Estimated by a model fitted to DFT

formula, symmetry, case, theory, remark, result
InGaZnO4, P2/m, "vacancy left by a missing Zn atom adjacent to Sb occupying one Zn site, an ordered alloy", ML-predicted HSE06, -, binding energy for Sb_Zn(+1) + v_Zn(-2) → Sb_Zn–v_Zn(-1) 1.11 eV
diamond-cubic Ge, -, Ni atom at an interstitial site beside a Ge vacancy, estimated HSE06, -, fixed-charge binding energy (q = 0) 1.31 eV
sapphire (Al2O3), -, Lu on Al's site next to a vacancy of Al, ML-HSE06, shallow levels aren't counted, thermodynamic charge transition level (+3/+2) from the valence band 0.05 eV
zircon-type HfSiO4, -, Al_Si-As_Si complex, ML-predicted HSE06, shallow levels aren't counted, energy of the 0/-2 transition above the valence band top 4.89 eV
zinc-blende GaAs, -, Mo on Ga's site next to Se on As's site, ML-predicted HSE06, -, binding energy in the neutral charge state 0.89 eV
h-BN, -, nearest-neighbor pair of Mn replacing a B atom and Mg substituting for B, ML-estimated HSE06, shallow levels aren't counted, 0/-1 ionization level above the VBM 2.78 eV
ferroelectric orthorhombic HfO2, -, "nearest-neighbor pair of an extra, interstitial Hf atom and Al substituting for Hf", ML-HSE06, -, charge-neutral pair binding energy 4.81 eV
C, "Fd-3m, #227", vanadium interstitial next to substitutional O, ML-estimated HSE06, -, binding energy (positive if they attract) (O_C(-1) + vanadium_i(0) → O_C–vanadium_i(-1)) 5.53 eV
β-Ga2O3, -, Li atom at an interstitial site beside a B atom occupying a Ga site, ML-HSE06, -, binding energy evaluated at the conduction band's bottom 0.5 eV
alpha-quartz GeO2, -, Li atom at an interstitial site beside C replacing an O atom, ML-predicted HSE06, -, binding energy (positive if they attract) (C_O(-2) + Li_i(+1) → C_O–Li_i(-1)) 2.52 eV
wurtzite GaN, -, interstitial H atom with a single Na interstitial as its nearest neighbour, ML-predicted HSE06, -, "binding energy, neutral complex from neutral partners 1.66 eV"
wurtzite AlN, -, +3 state of Ti atom at an interstitial site, surrogate r2SCAN, -, long-range migration barrier 2.13 eV
m-ZrO2, -, H interstitial in the first coordination shell of Mo substituting for Zr, ML-estimated HSE06, -, binding energy with pair and constituents neutral 1.18 eV
MgO, -, "-2 state of vacancy-mediated Ag_Mg (V_Mg partner), rock-salt", estimated r2SCAN, -, migration barrier 2.11 eV
Si2N2O, Cmc21, N interstitial and a single La atom replacing Si side by side, surrogate HSE06, shallow levels aren't counted, ε(0/-1) above the valence band maximum 2.68 eV
"SiGe, ordered as zinc blende (the real alloy is random)", -, As_Si-N_i complex, estimated HSE06, -, complex binding energy for total charge +1 0.14 eV
4H-SiC, -, Sn occupying one C site next to interstitial Li, estimated HSE06, shallow levels aren't counted, "+2/+1 level, VBM-referenced 0.28 eV"
HfZrO4, Pc, "Cd on Zr's site next to interstitial Co, an ordered alloy", estimated HSE06, -, binding energy with the Fermi level at mid-gap 1.19 eV
ZrSiO4, I41/amd, vacancy of Zr next to interstitial Be, estimated HSE06, -, binding energy (positive if they attract) (v_Zr(-3) + Be_i(+2) → v_Zr–Be_i(-1)) 4.64 eV
cuprite Cu2O, -, In on Cu's site next to a vacancy of O, ML-HSE06, -, binding energy at E_F = the valence band's top 0.4 eV
2H-MoS2, P63/mmc, Li occupying one Mo site next to one N atom in place of a host S atom, ML-predicted HSE06, -, binding energy with the Fermi level at mid-gap 0.1 eV
zinc-blende GaSb, -, Na occupying one Ga site next to Nb on the Ga sublattice, surrogate HSE06, -, "energy lowering upon pairing, Na_Ga(-1) + Nb_Ga(0) → Na_Ga–Nb_Ga(-1) 0.16 eV"
SnO2, P42/mnm, "interstitial As atoms [+1], rutile", ML-r2SCAN, -, migration barrier 0.88 eV
rutile TiO2, -, substitutional nickel on the titanium sublattice paired with a titanium vacancy, ML-HSE06, shallow levels aren't counted, transition level above valence band (-2/-5) 1.24 eV
wurtzite ZnO, -, As atom occupying a Zn site paired with Cl replacing an O atom, estimated HSE06, -, neutral complex dissociation energy -0.54 eV
Ti, P63/mmc, "bismuth hopping via vacancies, hcp, on Ti's site, paired with a vacancy of Ti", surrogate r2SCAN, -, activation energy for migration 0.75 eV
bulk 2H-WS2, -, Mg_W-V_S complex, ML-estimated HSE06, -, binding energy in the neutral charge state 1.5 eV
Si, Fd-3m, "migration of interstitial Mn, diamond-cubic, charge +2", ML-r2SCAN, -, migration barrier 0.84 eV
low quartz (SiO2), -, As on Si's site next to interstitial Si, ML-HSE06, shallow levels aren't counted, location of ε(+1/-1) above the valence band edge 5.89 eV
ZnTe, F-43m, "Zr_int, q = +4, zinc-blende", estimated r2SCAN, -, migration barrier 1.61 eV
TiC, Fm-3m, "Hf(Ti) diffusing via V(Ti), rock-salt", ML-estimated r2SCAN, -, migration enthalpy 4.76 eV
SnO, -, "S_i [-2], tetragonal", ML-estimated r2SCAN, -, rate-limiting migration barrier 0.46 eV